Wherever a method is named below, the value is a machine-learned estimate of what it would give, not a calculation or measurement. Some random noise has been added.

Density functional theory with surrogate r2SCAN+rVV10 puts the separation energy per unit area (after relaxation, impurity kept on the side that minimizes the energy) for La(001) on B-ended TiB2(0001) (aluminium diboride structure) with 10.5 atoms of Mn per square nanometre trapped beneath the film (remark: this method has passed no lab check, and failed one on pairs that react) at 4.3 J/m2.
We report the surrogate r2SCAN+rVV10 film-substrate work of separation (including relaxation, with the impurity remaining on the surface where it is more stable) for the Pt(111)/IrO2(110) (rutile structure) interface with 8.8e14 atoms/cm² of Cl (remark: this method has passed no lab check, and failed one on pairs that react) as 1.2 J/m2.
The surrogate r2SCAN prediction for the dopant segregation energy (positive if the dopant prefers the semiconductor interior to every interface site) of the Ti/SiGe(001) interface with P on a host lattice site (remark: an idealized interface) is -2.1 eV.
Q: What is the surrogate r2SCAN work of separation after relaxation for the Pt(001)/PdCoO2(01-12) (delafossite structure) boundary decorated with 11.6 C atoms per square nanometre (remark: not checked against measurements)? A: 1.6 J/m2.
Property: pair stabilization energy (energy saved by combining two neutral defects into a neutral complex); system: the nearest-neighbour pair of the Sn-on-Ge substitution and one Na atom in an interstitial position in SiGe, ordered as zinc blende (the real alloy is random); surrogate HSE06 value: 0.5 eV.
Here the minimum segregation energy (interface minus semiconductor interior, at the most favourable site) for the V3Pd/SiGe(110) heterointerface hosting an extra Cu atom between lattice sites (remark: an idealized interface) is given by surrogate r2SCAN as about -1.7 eV.
The entry for the B_i defect at the interface that Ge(001) forms with C49-TiSi2 (remark: an idealized interface) records the surrogate r2SCAN solute segregation energy (energy with the dopant at its preferred interface site less that with it in the semiconductor) as -3.24 eV.
